At the ML-r²SCAN with HSE06 band edges level, GdSi<sub>2</sub> on an AlGaN<sub>2</sub>(10-10) substrate (remark: this method failed a lab check; 4f levels left out) shows an electron barrier of 1.64 eV.
According to ML-r²SCAN with HSE06 band edges, Os on a diamond(110) substrate (remark: this method failed a lab check) has an electron barrier of 4.32 eV.
At the ML-r²SCAN with HSE06 band edges level, Hf<sub>5</sub>Si<sub>3</sub> on a diamond(100) substrate (remark: this method failed a lab check) shows an electron barrier of 3.96 eV.
At the ML-r²SCAN with HSE06 band edges level, Tm on an AlN(10-10) substrate (remark: this method failed a lab check; 4f levels left out) shows an electron barrier of 2.28 eV.
At the ML-r²SCAN with HSE06 band edges level, V2AlC on diamond(001) (remark: this method failed a lab check) shows an electron barrier of 3.90 eV.
At the ML-r²SCAN with HSE06 band edges level, ScPt<sub>3</sub> on a BP(110) substrate (remark: this method failed a lab check) shows an electron barrier of 1.27 eV.
At the ML-r²SCAN with HSE06 band edges level, Ir<sub>2</sub>Si on a ZnO(000-1) substrate (remark: this method failed a lab check) shows an electron barrier of 0.11 eV.
At the ML-r²SCAN with HSE06 band edges level, CrP<sub>2</sub> on a Ge(100) substrate (remark: this method failed a lab check) shows an electron barrier of 0.58 eV.